Surrogate-model predictions

Crystal  Functional  Remark  Result
NaTmS$_{2}$(0001) on top of SrMg$_{2}$As$_{2}$(0001)  ML-r²SCAN+rVV10  -  work of separation (WoS) 0.6 J m⁻²
Pmmn Ag3Sn(100) on P63/mmc Nb2AlC(0001)  ML-r²SCAN+rVV10  -  work of separation (WoS) 3.7 J m⁻²
P6/mmm LaGa2(10-11) on Fm-3m Co2MnSi(111)  ML-r²SCAN+rVV10  -  work of separation (WoS) 3.2 J m⁻²
RuB$_{2}$(110) on top of TiTe$_{2}$(0001)  ML-r²SCAN+rVV10  -  work of separation (WoS) 0.8 J m⁻²
P-6m2 WN(10-10) on Pm-3m BaMoO3(111)  ML-r²SCAN+rVV10  -  work of separation (WoS) 3.1 J m⁻²
KSmS$_{2}$(0001) on top of CaPtO$_{3}$(010)  ML-r²SCAN+rVV10  -  work of separation (WoS) 1.6 J m⁻²
MnSb(10$\bar{1}$0) on top of PtCoO$_{2}$(01$\bar{1}$2)  ML-r²SCAN+rVV10  -  work of separation (WoS) 1.8 J m⁻²
ZrN(100) on top of hexagonal Co(10$\bar{1}$1)  ML-r²SCAN+rVV10  -  work of separation (WoS) 2.7 J m⁻²
TaSb$_{2}$(10$\bar{1}$) on top of Ge$_{2}$Sb$_{2}$Te$_{5}$(0001)  ML-r²SCAN+rVV10  this method failed a lab check: work of separation  work of separation (WoS) 0.3 J m⁻²
Sr(0001) on top of SrMg$_{2}$Sb$_{2}$(10$\bar{1}$1)  ML-r²SCAN+rVV10  this method failed a lab check: work of separation  work of separation (WoS) 0.7 J m⁻²
CaTi$_{2}$O$_{4}$(010) on top of Cr(100)  ML-r²SCAN+rVV10  -  work of separation (WoS) 2.8 J m⁻²
cubic GeTe(110) on top of SnTe(100)  ML-r²SCAN+rVV10  -  work of separation (WoS) 0.4 J m⁻²
YPtSb(110) on top of Ca$_{3}$GeO(121)  ML-r²SCAN+rVV10  -  work of separation (WoS) 1.6 J m⁻²
Au(110) on top of CuAl$_{2}$(110)  ML-r²SCAN+rVV10  -  work of separation (WoS) 2.9 J m⁻²
Cu(100) on top of Nb$_{5}$B$_{6}$(010)  ML-r²SCAN+rVV10  -  work of separation (WoS) 3.6 J m⁻²
CuAl$_{2}$(211) on top of ZrTe$_{3}$(001)  ML-r²SCAN+rVV10  -  work of separation (WoS) 0.9 J m⁻²
YGe$_{3}$(010) on top of CeO$_{2}$(111)  ML-r²SCAN+rVV10  this method failed a lab check: work of separation  work of separation (WoS) 2.3 J m⁻²
WC(10$\bar{1}$0) on top of Ti$_{5}$Te$_{4}$(110)  ML-r²SCAN+rVV10  -  work of separation (WoS) 1.8 J m⁻²
SrRuO$_{3}$(100) on top of YGe(001)  ML-r²SCAN+rVV10  -  work of separation (WoS) 2.3 J m⁻²
Ru(0001) on top of InN(0001)A  ML-r²SCAN+rVV10  this method failed a lab check: work of separation  work of separation (WoS) 3.5 J m⁻²
TiN(100) on top of CuCrO$_{2}$(1$\bar{1}$02)  ML-r²SCAN+rVV10  this method failed a lab check: work of separation  work of separation (WoS) 2.1 J m⁻²
Ni$_{3}$N(0001) on top of Ta$_{2}$GaC(0001)  ML-r²SCAN+rVV10  -  work of separation (WoS) 5.7 J m⁻²
P4/mbm Nb3B2(100) on I4/m Ta4N5(100)  ML-r²SCAN+rVV10  -  work of separation (WoS) 3.2 J m⁻²
P63/mmc La(0001) on Pm-3m NdB6(111)  ML-r²SCAN+rVV10  -  work of separation (WoS) 2.1 J m⁻²
K$_{2}$Se$_{3}$(110) on top of MgGeO$_{3}$(11$\bar{1}$)  ML-r²SCAN+rVV10  -  work of separation (WoS) 0.7 J m⁻²
hexagonal La(0001) on top of Sr$_{3}$V$_{2}$O$_{8}$(0001)  ML-r²SCAN+rVV10  this method failed a lab check: work of separation  work of separation (WoS) 1 J m⁻²
LaRh₂(111)/Cu₂ZnGeS₄(103)  ML-r²SCAN+rVV10  this method failed a lab check: work of separation  work of separation (WoS) 2.3 J m⁻²
BaSnO$_{3}$(100) on top of DyCl$_{3}$(001)  ML-r²SCAN+rVV10  -  work of separation (WoS) 0.3 J m⁻²
Mo$_{5}$Si$_{3}$(101) on top of Pt$_{2}$Ge$_{3}$(100)  ML-r²SCAN+rVV10  -  work of separation (WoS) 3.5 J m⁻²
P-3m1 Ta2C(10-10) on Cmcm TaB(010)  ML-r²SCAN+rVV10  -  work of separation (WoS) 6.3 J m⁻²
Nb(100) on top of Y$_{5}$Ge$_{3}$(10$\bar{1}$0)  ML-r²SCAN+rVV10  -  work of separation (WoS) 2.9 J m⁻²
Ca(111) on GeO2(101) (rutile structure)  ML-r²SCAN+rVV10  this method failed a lab check: a work of adhesion's change between two substrates  interfacial cleavage energy 3.8 J m⁻²